a-Hf–La–Zn–O (27.4 at.% Hf, 4.6 at.% La, 3.2 at.% Zn and 64.9 at.% O) | ML-r²SCAN with HSE06's shift (remark: a learned potential made the glass; this method failed a lab check) | predicted Tauc band gap 5.42 eV
monoclinic Ba<sub>3</sub>TiNb<sub>4</sub>O<sub>15</sub> (space group Pc) | ML-DFT (r2SCAN) | m<sub>h</sub>* 4.0 m_e
LuMg(100) (Pm-3m) on a ZnCl<sub>2</sub>(010) (Pna2<sub>1</sub>) substrate | ML-r²SCAN+rVV10 with HSE06 band edges (remark: this method failed a lab check) | barrier height Φ<sub>Bn</sub> 0.97 eV
amorphous Y53Al47 oxide | ML-r²SCAN with HSE06's shift (remark: a learned potential made the glass; this method failed a lab check) | predicted Tauc band gap 5.61 eV
WP<sub>2</sub>(010) (Cmc2<sub>1</sub>) on a GaS(0001) (P6<sub>3</sub>/mmc) substrate | ML-r²SCAN+rVV10 with HSE06 band edges (remark: this method failed a lab check) | barrier height Φ<sub>Bn</sub> 1.16 eV
monoclinic Sr<sub>2</sub>AlGeP (space group P2<sub>1</sub>/m), substitutional lithium impurity at the strontium site (Li<sub>Sr</sub>) | ML-r²SCAN+rVV10 with HSE06 band edges (remark: further charges may be stable) | acceptor ionization energy (0/−) 0.00 eV
amorphous K67Sr15Al11Hf7 oxide | ML-r²SCAN+rVV10 (remark: a learned potential made the glass) | modulus of elasticity 34.7 GPa
junction between AlGaSb (Al fraction 0.875) and AlGaAs (Al fraction 0.4375), pseudomorphic on GaSb(001) | ML-HSE06 + SOC (remark: this method failed a lab check) | E<sub>c</sub>(Al<sub>0.4375</sub>Ga<sub>0.5625</sub>As) - E<sub>c</sub>(Al<sub>0.875</sub>Ga<sub>0.125</sub>Sb) -0.78 eV
amorphous FeWB alloy (atomic ratio Fe:W:B = 53:12:35) | ML-DFT (r2SCAN) (remark: a learned potential made the glass) | mass density ρ<sub>m</sub> 9.20 g cm⁻³
rhombohedral boron monoselenide (space group R-3m), missing boron atom (v<sub>B</sub>), under the most favorable growth conditions for the defect | ML-r²SCAN+rVV10 with HSE06 band edges (remark: further charges may be stable) | defect formation energy E^f for a mid-gap Fermi level 1.13 eV
P63mc ZnO(11-20) on I4/mmm K2MgH4(001), fit 2 | ML-r²SCAN+rVV10 with HSE06 band edges | E<sub>v</sub>(ZnO) - E<sub>v</sub>(K<sub>2</sub>MgH<sub>4</sub>) 0.45 eV
cubic LiPd (space group Pm-3m), (111) surface | ML-DFT (r2SCAN) | work function Φ 3.70 eV